Approximate values from a learned model for real and hypothetical materials

Calculations on Ti12AlBi3 (Fm-3, cubic) with ML-r²SCAN yield a plasma frequency of 1.92 eV.
Calculations on Ca5LaAu6 (C222) with ML-r²SCAN yield a plasma frequency of 4.75 eV.
With ML-r²SCAN, we obtain for La6Mg4Ga5Au15 (P6_3/mmc, hexagonal) a plasma frequency of 2.89 eV.
Calculations on La2Ge2Zn15 (R-3m, rhombohedral) with ML-r²SCAN yield a plasma frequency of 3.87 eV.
Calculations on AuAlBi2 (P4/nmm, tetragonal) with ML-r2SCAN+rVV10 yield a plasma frequency of 5.93 eV.
With ML-r²SCAN, we obtain for La2ScPt7Ge2 (R-3m) a plasma frequency of 3.62 eV.
Calculations on La12Cu4Sn4Te9S4 (P-1, triclinic) with ML-r2SCAN+rVV10, from the Fermi surface yield a mean plasma frequency of 1.09 eV.
With ML-r²SCAN, we obtain for La5AgSi3 (P6_3/mcm, hexagonal) a plasma frequency of 1.89 eV.
With ML-r²SCAN, we obtain for Pu2ThMgGa4Pt4 (Amm2, orthorhombic) a plasma frequency of 2.02 eV.
Calculations on ZrP (zirconium monophosphide) (Cmcm, orthorhombic) with ML-r²SCAN yield a plasma energy in r2SCAN of 3.76 eV.
Calculations on Ca2La4Ga12Cu6Sn3 (P-3m1) with ML-r²SCAN yield a plasma frequency of 3.22 eV.
Calculations on Zr2Ni7Ge4Ir (P-3m1, trigonal) with an ML model of the bands' velocities (r2SCAN, with PBEsol's spin-orbit correction) yield a plasma energy in r2SCAN of 2.91 eV.
With ML-r²SCAN, we obtain for TiMo2C2 (Immm, orthorhombic) a plasma frequency of 4.89 eV.
With ML-r²SCAN, we obtain for ordered V3Sb0.5P0.5 (F4_132, cubic) a plasma frequency of 2.19 eV.
Calculations on NbVSn4 (I4/mcm) with ML-r²SCAN yield a plasma frequency of 2.63 eV.
Calculations on YAu2GaAl (P4/nmm) with ML-r²SCAN yield a plasma frequency of 5.59 eV.
With ML-r²SCAN, we obtain for LuAu2 (P6_3/mmc, hexagonal) a plasma frequency of 4.48 eV.
With ML-r²SCAN, we obtain for ordered Cu2In0.5Ga0.5 (C2/m, monoclinic) a plasma frequency of 7.39 eV.
Calculations on Ca4In6AgPd5Rh2 (Cm, monoclinic) with ML-r²SCAN yield a plasma frequency of 4.07 eV.
Calculations on CrFe3Co18Mo2 (P-6m2, hexagonal) with ML-r²SCAN yield a plasma frequency of 3.11 eV.
Calculations on Al4TaRu5 (P4/mmm, tetragonal) with ML-r²SCAN yield a plasma frequency of 5.42 eV.
Calculations on CaRhAs2 (I-4m2, tetragonal) with ML-r²SCAN yield a plasma frequency of 3.91 eV.
With ML-r²SCAN, we obtain for Ca2IrCu3Ge4 (P-4m2, tetragonal) a plasma frequency of 5.06 eV.
With ML-r²SCAN, we obtain for PdCu4ZnSb (P4/nmm, tetragonal) a plasma frequency of 6.12 eV.
Calculations on Zr2RhSi (Amm2) with ML-r²SCAN yield a plasma energy in r2SCAN of 3.59 eV.
With ML-r²SCAN, we obtain for Ta3Sn2C2 (R-3m, rhombohedral) a plasma frequency of 4.84 eV.
Calculations on Zn2In12PN (P2_1/m, monoclinic) with ML-r²SCAN yield a plasma frequency of 4.68 eV.
Calculations on AlFe42Co2CuPd2 (Fm-3m, cubic) with ML-r²SCAN yield a plasma frequency of 4.87 eV.
With ML-r²SCAN, we obtain for NiNb7 (R-3m, rhombohedral) a plasma frequency of 4.77 eV.
Calculations on Y5Hg4Tl (Pmmm) with ML-r²SCAN yield a plasma frequency of 3.58 eV.
With ML-r2SCAN+rVV10, we obtain for Sc4Bi2AsTe (P2/m, monoclinic) a plasma frequency of 3.34 eV.
Calculations on LaPt3Be2 (Cmmm, orthorhombic) with ML-r²SCAN yield a plasma frequency of 4.88 eV.